# Neural-network predictions for real and hypothetical materials (not calculations)

## AsNiRhIn in F-43m, #216
ML-DFT-r2SCAN results
√⟨v_F²⟩: 4.96 ×10⁵ m/s

## Ta15Zn4Ga8Ag2Pd in P4/mmm
ML-DFT-r2SCAN results
√⟨v_F²⟩: 3.90 ×10⁵ m/s

## Pd5Ti4Mn in P4/mmm, #123
ML-DFT-r2SCAN results
√⟨v_F²⟩: 3.63 ×10⁵ m/s

## La2TiCuTe2O2 in Pm
ML-DFT-r2SCAN results
√⟨v_F²⟩: 2.31 ×10⁵ m/s

## Ir2MoY4 in R-3m, #166
ML-DFT-r2SCAN results
√⟨v_F²⟩: 4.13 ×10⁵ m/s

## Ti5ScC5 in C2/m, #12
ML-DFT-r2SCAN results
√⟨v_F²⟩: 3.51 ×10⁵ m/s

## GaRuVHf in F-43m, #216
ML-DFT-r2SCAN results
√⟨v_F²⟩: 3.08 ×10⁵ m/s

## Pt5Ba8Ge in I-4, #82
ML-DFT-r2SCAN results
√⟨v_F²⟩: 2.11 ×10⁵ m/s